These calculated values have been blurred a little, so none is exact

With approximate hybrid DFT (HSE06), we obtain for a Sr substitutional on Hf neighboring a Ti substitutional on Hf in m-hafnia (remark: the host may rearrange around Sr_Hf–Ti_Hf(0); the host may rearrange around Sr_Hf(0)) a binding energy for Sr_Hf[0] + Ti_Hf[0] → (Sr_Hf–Ti_Hf)[0] (positive if bound) of 0.94 eV.

Calculations on diffusion of interstitial Na in bulk 2H-tungsten disulfide (+1 charge state) with approximate DFT (r2SCAN) (remark: r2SCAN's barrier changed by -0.16 eV from the smaller supercell to the larger, so it may not be converged in the cell's size) yield a 2D migration barrier in the (0 0 1) plane of 1.65 eV.

Calculations on diffusion of interstitial Fe in 4H-silicon carbide (+2 charge state) with approximate hybrid DFT (HSE06) (remark: At the highest saddle the closed shell isn't the lowest electronic state; If the spin changes on the way, to 4 unpaired electrons, the barrier in r2SCAN could be as low as 2.48 eV; If the spin changes on the way, to 4 unpaired electrons, the barrier in HSE06 could be as low as 2.27 eV; If the spin changes on the way, to 2 unpaired electrons, the barrier in r2SCAN in the smaller cell could be as low as 2.63 eV) yield a 2D migration barrier in the (0 0 1) plane of 3.48 eV.

Calculations on a Cu substitutional on Ga neighboring a Te substitutional on As in ZB gallium arsenide with approximate hybrid DFT (HSE06) yield a binding energy for neutral defects (positive if bound) of 2.24 eV.

With approximate hybrid DFT (HSE06), we obtain for a N substitutional on O neighboring an O-site vacancy in sapphire (aluminum oxide) a binding energy for N_O[-1] + V_O[+1] → (N_O–V_O)[0] (positive if bound) of 1.35 eV.

Calculations on an Al substitutional on Zr neighboring a Hf substitutional on Zr in monoclinic zirconium dioxide in P21/c with approximate hybrid DFT (HSE06) (remark: the host may rearrange around Al_Zr–Hf_Zr(+1); the host may rearrange around Al_Zr(+1)) yield a binding energy for Al_Zr[+1] + Hf_Zr[0] → (Al_Zr–Hf_Zr)[+1] (positive if bound) of 0.13 eV.

With approximate hybrid DFT (HSE06), we obtain for F on O's site next to a vacancy of Ga in β-Ga2O3 in C2/m a transition level ε(-1/0) measured from the VBM of 1.42 eV.

Calculations on a substitutional Sb impurity neighboring interstitial C in silicon-I with approximate hybrid DFT (HSE06) yield a binding energy for Sb_Si[+1] + C_i[0] → (Sb_Si–C_i)[+1] (positive if bound) of 0.28 eV.

Calculations on a C substitutional on N neighboring a Sc substitutional on Al in 2H-aluminum nitride with approximate hybrid DFT (HSE06) (remark: C_N–Sc_Al(+4) may not be converged) yield a transition level ε(+3/+4) measured from the VBM of -0.4 eV.

With approximate hybrid DFT (HSE06), we obtain for Mg on Ga's site next to Mn on Ga's site in wurtzite GaN in P63mc a binding energy for Mg_Ga[-1] + Mn_Ga[+1] → (Mg_Ga–Mn_Ga)[0] (positive if bound) of 0.91 eV.

Calculations on a Ga substitutional on Hf neighboring a Sc substitutional on Hf in monoclinic ordered Hf0.5Zr0.5O2 in Pc (modeled as an ordered alloy) with approximate hybrid DFT (HSE06) (remark: the host may rearrange around Ga_Hf–Sc_Hf(+1); a lower state of Ga_Hf–Sc_Hf(+1) may be missing; the host may rearrange around Ga_Hf(+1)) yield a binding energy for Ga_Hf[+1] + Sc_Hf[0] → (Ga_Hf–Sc_Hf)[+1] (positive if bound) of 1.46 eV.

With approximate DFT (r2SCAN), we obtain for diffusion of interstitial Li in zinc blende boron nitride (+1 charge state) a 3D migration energy barrier E_m of 1.6 eV.